rhombohedral AlFeY2O6 (10-11) surface [R-3], from the bulk band edges by ML-HSE06 => ionization potential (IP) 6.43 eV
Bi6BO6N3 [Cmcm], (011) surface, from the bulk band edges by ML-r2SCAN => ionization potential (IP) 4.85 eV
orthorhombic SrAlO4La (010) surface [Pccn], from the bulk band edges by ML-r2SCAN => ionization potential (IP) 3.99 eV
orthorhombic barium aluminum pentafluoride (BaAlF5) [Cmcm], (001) surface plane, from the bulk band edges by ML-r²SCAN+U => ionization potential (IP) 8.71 eV
hexagonal ZrMg2O4 (10-10) surface [P63/m], from the bulk band edges by ML-r2SCAN => ionization potential (IP) 6.48 eV
orthorhombic BeNa2GeAs2 (001) surface [Amm2], from the bulk band edges by ML-HSE06 => ionization potential (IP) 2.57 eV
monoclinic Pb2NaIO6 (001) surface [P21/c], from the bulk band edges by ML-r2SCAN => ionization potential (IP) 5.58 eV
monoclinic Hf2SeS3 (40-1) surface [C2/m], from the bulk band edges by ML-HSE06 => ionization potential (IP) 6.51 eV
tetragonal ZnSrAsF (102) surface [P4/nmm], from the bulk band edges by ML-r2SCAN => ionization potential (IP) 3.68 eV
orthorhombic GaLaBa2S5 (100) surface [Cmc21], from the bulk band edges by ML-HSE06 => ionization potential (IP) 5.36 eV
orthorhombic dineodymium triselenide (Nd2Se3) [Pnma], (101) surface plane, from the bulk band edges by ML-r²SCAN+rVV10 (remark: 4f levels left out) => ionization potential (IP) 5.38 eV
cubic Bi12CO20 (110) surface [I23], from the bulk band edges by ML-r2SCAN => ionization potential (IP) 5.59 eV
Cr2GeO4 [Fddd], (111) surface, from the bulk band edges by ML-r²SCAN+U => ionization potential (IP) 5.05 eV
tetragonal In2Sr2BaO6 (116) surface [I4/mmm], from the bulk band edges by ML-HSE06 => ionization potential (IP) 4.37 eV
orthorhombic ZnSr2TeS5 (110) surface [Cmc21], from the bulk band edges by ML-r2SCAN => ionization potential (IP) 5.11 eV
orthorhombic NiCs2O4 (210) surface [Pnma], from the bulk band edges by ML-HSE06 => ionization potential (IP) 6.10 eV
rhombohedral magnesium monosulfide (MgS) [R3m], (11-20) surface plane, from the bulk band edges by ML-HSE06 => ionization potential (IP) 7.26 eV
orthorhombic PbTe2 (231) surface [Pnnm], from the bulk band edges by ML-HSE06 => ionization potential (IP) 4.55 eV
tetragonal Sn4CaS5 (001) surface [I4/mmm], from the bulk band edges by ML-HSE06 => ionization potential (IP) 3.96 eV
monoclinic SnSrNa2Se4 (111) surface [P2/m], from the bulk band edges by ML-r²SCAN+rVV10 => ionization potential (IP) 4.98 eV
hexagonal manganese monotelluride (MnTe) [P63mc], (21-30) surface plane, from the bulk band edges by ML-HSE06 => ionization potential (IP) 6.29 eV
monoclinic AmCs5O6 (10-1) surface [C2/m], from the bulk band edges by ML-HSE06 => ionization potential (IP) 3.34 eV
rhombohedral Bi3In3Sc2O12 (0001) surface [R-3], from the bulk band edges by ML-r2SCAN => ionization potential (IP) 5.02 eV
orthorhombic Bi3InSc4Se11 (011) surface [Pnma], from the bulk band edges by ML-HSE06 => ionization potential (IP) 5.38 eV
tetragonal MnSr2O4 (001) surface [P4/ncc], from the bulk band edges by ML-r2SCAN => ionization potential (IP) 3.72 eV
orthorhombic phosphorus(V) nitride (P3N5) [Pnnm], (110) surface plane, from the bulk band edges by ML-HSE06 => ionization potential (IP) 7.53 eV
BaCa5O6 [C2/m], (111) surface, from the bulk band edges by ML-r2SCAN => ionization potential (IP) 3.76 eV
BeZnCu4Ge2Se4S4 [Cc], (13-1) surface, from the bulk band edges by ML-r2SCAN => ionization potential (IP) 5.32 eV
cubic Mg7CaTe8 (110) surface [F-43m], from the bulk band edges by ML-r²SCAN+rVV10 => ionization potential (IP) 6.04 eV
orthorhombic Bi2Pb2O7 (101) surface [Ima2], from the bulk band edges by ML-HSE06 => ionization potential (IP) 6.42 eV
ErOCl [R-3m], (0001) surface, from the bulk band edges by ML-HSE06 (remark: 4f levels left out) => ionization potential (IP) 8.38 eV
monoclinic NaBr4 (100) surface [P21/c], from the bulk band edges by ML-HSE06 => ionization potential (IP) 7.17 eV